Machine-learning estimates for materials that may not exist (not calculations):

formula & theory & remark & density [g/cm³] \\
\hline
non-crystalline Sn25.2In7.3Ga2.4O65 & ML-r2SCAN+rVV10 & a learned potential made the glass & 6.59 \\